Rough figures, taken from calculations and perturbed at random

approximate r2SCAN meta-GGA predicts that vacancy-assisted diffusion of substitutional carbon on oxygen sites in monoclinic hafnium oxide (neutral) has a migration barrier Em in the [0 1 0] direction of 3.03 eV.